Machine-learning estimates, not calculations

[ML-DFT-r2SCAN] SiC (space group P63mc), Si-vacancy-assisted migration of Si-site Bi, 4H, q=0: migration barrier = 5.21 eV
[surrogate DFT-r2SCAN] ZnS (space group F-43m), migration of the W interstitial, zinc-blende, q=+1: migration barrier = 1.04 eV
[ML-DFT-r2SCAN] ZnTe (space group F-43m), migration of the B interstitial, zinc-blende, q=0: migration barrier = 0.67 eV
[ML-DFT-HSE06] TiO2 (space group I41/amd), migration of the Ta interstitial, anatase, q=+2: migration barrier = 1.83 eV
[ML-DFT-r2SCAN] HfO2 (space group Pca21), migration of the Te interstitial, polar orthorhombic, q=+2: migration barrier = 1.52 eV